1. Y3Ga8Hg3Pt8(001) surface in #99: ML-RPBE RPBE-calculated adsorption energy E_ads for OH 0.5 eV
2. ZrP2Se6 in #146: ML-GW (G₀W₀@r²SCAN) predicted band-gap energy 2.7 eV
3. Li3TbTe3 in #148, native tellurium interstitial, in the growth limit that most favours this defect: ML-r²SCAN+rVV10 with HSE06 band edges (remark: further charges may be stable) energy of defect formation with the Fermi level at the gap centre 1.7 eV
4. Au5Sn/β-Ga2O3(001): ML-r²SCAN with HSE06 band edges (remark: this method failed a lab check) barrier height ΦBn 1.0 eV
5. Cs2Ca2IrS6 in #12: ML-r2SCAN mh 2.7 m0
6. NaZnNi in #129: ML-r2SCAN incompressibility 34 GPa
7. GdV3O9 in C2/m, (100) surface, from the bulk band edges: ML-HSE06 ionization potential 9.4 eV
8. hexagonal Re(10-10)/orthorhombic BiGaO3(001): ML-r²SCAN+rVV10 with HSE06 band edges (remark: this method failed a lab check) barrier height ΦBn 0.8 eV
9. NaGd(NH2)4 in #15: ML-r2SCAN electron band mass 0.5 m0
10. amorphous SiO2/HfO2 interface modified by an oxide layer of 50 at.% Cs and 50 at.% Sr on a cation basis: ML-r2SCAN (remark: a learned potential made the glass; this method failed a lab check; the HfO2 is largely crystalline) threshold voltage shift ΔVth -1.79 V
11. GdTe3 in #63: ML-r²SCAN+rVV10, from the Fermi surface mean free-carrier plasma frequency ωpl 5.8 eV
12. C24H28N2(122) surface in #2, from the bulk band edges: ML-HSE06 ionization potential 5.5 eV
13. Ca21Mg3CuAu7O8 in #111: ML-r2SCAN plasma energy ħω_p 2.6 eV
14. Zn(0001) in contact with WO3(010): ML-r²SCAN+rVV10 (remark: this method failed a lab check) work of separation W_sep 0.5 J m-2
15. GdSi/H-terminated diamond(110): ML-r²SCAN with HSE06 band edges (remark: this method failed a lab check; 4f levels left out) barrier height ΦBn 4.0 eV
16. B16SbAs8P7 in #82, T/K = 300: ML-r2SCAN κL (isotopically pure) 158 W m⁻¹ K⁻¹
17. Sb5Ir3Se3S12 in #166: ML-vdW-DF-cx predicted band-gap energy 0.0 eV
18. Na3LiC4O8 in #1: ML-r2SCAN isotopically pure average lattice thermal conductivity at 300 K (r2SCAN, BTE) 1.2 W m⁻¹ K⁻¹
19. Hf6Zr6C5N5 in #12: ML-r2SCAN electron-phonon resistivity at 300 K 24 μΩ·cm
20. a-Zr0.47Te0.27Nb0.26: ML-r²SCAN+rVV10 (remark: a learned potential made the glass) density ρ 7.0 g/cc
21. Al0.125Ga0.875As/Al0.5Ga0.5As0.625Sb0.375 interface on a (001) GaAs substrate: ML-HSE06+SOC (remark: this method failed a lab check) CBO (Al0.5Ga0.5As0.625Sb0.375 relative to Al0.125Ga0.875As) 0.2 eV
22. C19H12N2O2S in P-1, (10-2) surface, from the bulk band edges: ML-HSE06 ionization potential 5.7 eV
23. YScO2Te in #63: ML-r2SCAN mh 0.5 m0
24. VAu4Se2O2F7 in P-1: ML-HSE06 predicted band-gap energy 1.3 eV
25. amorphous Sc0.8Y0.2O1.5/GaSb interface: ML-r²SCAN with hybrid band edges (remark: a learned potential made the glass; this method failed a lab check) CBO (Sc0.8Y0.2O1.5 relative to GaSb) 2.2 eV
26. C13H20BrNO2 in #2: ML-r²SCAN+rVV10 electron band mass 8 m0
27. Au(110)/monolayer ZrS3 contact: ML-r²SCAN+rVV10 unrelaxed work of adhesion 0.7 J m-2
28. Y2Nb10C3 in #60: ML-r2SCAN plasma energy ħω_p 2.2 eV
29. Ba2IrScO4 in P4/mmm: ML-r²SCAN0 heat of formation -2.7 eV/atom
30. Na2ZnSiO4 in #33: ML-r2SCAN electron band mass 0.4 m0
31. In2Nb3Cl9 in #12: ML-r²SCAN+rVV10 electron band mass 11 m0
32. Ba2FeTaO6(110) surface in #225, from the bulk band edges: ML-HSE06 ionization potential 7.2 eV